compound	space group	system	method	result
InP/In₀.₂₅Al₀.₆₈₇₅Ga₀.₀₆₂₅As heterojunction, (001) orientation, at the in-plane lattice constant of GaSb	-	-	ML-HSE06+SOC	predicted second layer's gap 1.09 eV
Na3Co3(PO4)4	C2/c	-	ML-r2SCAN+U	Curie Weiss temperature -136 K
La3Au2Sb3	P63/mmc	-	ML-r2SCAN+rVV10	lowest plasma frequency 0.39 eV
La4NSeO2	P2/m	-	ML-r²SCAN	rms Fermi velocity 4.76 ×10⁵ m/s
CaMg₄ZnCu₂O₈	P1	-	ML-r2SCAN shifted to the HSE06 gap	direct absorption at 589 nm 0.0 per μm
Cs₂SiBr₅F	I4mm	-	ML-r2SCAN+rVV10	cohesive energy 3.37 eV/atom
NaBiTe₂	R-3m	-	ML-r2SCAN+rVV10	distance to the next valence band 0.149 eV
Ti₄AlW₂	Cmcm	-	ML-r²SCAN	elastic constant (C11) 236 GPa
V₆₄GeSi₃₁C₃₂	P-6m2	-	ML-r²SCAN	elastic constant (C11) 391 GPa
FrGeCl₃	R3m	-	ML-HSE06	refractive index 1.94
GeSeS	P1	-	ML-r2SCAN and r2SCAN+rVV10	highest polar longitudinal frequency 413 cm-1
NbVCP	P6₃mc	-	ML-r²SCAN	interband ε2 (1.5 eV) 27.1
Co₂Pt₃Ge₂	Ibam	-	ML-r²SCAN	reflectance (dip in reflectance) 48.8 %
ZrFe₂Si₂	I4/mmm	-	ML-r²SCAN	permittivity at 633 nm (ε2) 18.9
Ti₄CuAg	P4/mmm	-	ML-r²SCAN	density 6.18 g/cm³
Lu₁₂Ga₃Cu₉O₃₂	Cc	temperature: 300 K	ML-r²SCAN	median lifetime (heat carriers) 20.0 ps